Estimates from a network trained on simulations for real and hypothetical materials (not simulated directly).

ML-r2SCAN+rVV10 run on amorphous germanium-arsenic-selenium (18 at.% Ge, 58 at.% As and 24 at.% Se) (remark: a learned potential made the glass) finished: mass density ρ_m = 4.68 g cm⁻³